Surrogate-model predictions for possibly hypothetical materials

BaBe(AsO4)F (Cc) by ML-HSE (remark: without LO-TO splitting) -> highest optical phonon frequency at Γ 986 cm-1
Cs2SrZn2Se4 (C2/m) by ML-r²SCAN+rVV10 (remark: without LO-TO splitting) -> highest optical phonon frequency at Γ 236 cm-1